A fitted model's guesses (not calculations):

two-layer EuSb2S4 by ML-r2SCAN+rVV10 (remark: this method failed a lab check) -> work of separation 0.350 J/m²
ZnS0.375Se0.3125Te0.3125/In0.3125Ga0.6875Sb on Zn0.25Mg0.75S(001) by ML-HSE06 + spin-orbit coupling (remark: this method failed a lab check) -> electron barrier from the first layer into the second -0.37 eV
Al4HfO8 [C2/m], (001) surface, from the bulk band edges by ML-HSE06 hybrid DFT -> ionization energy 9.15 eV
Ca3LaSn8P8 [R-3m, #166] by ML-r2SCAN meta-GGA -> formation energy -0.61 eV/atom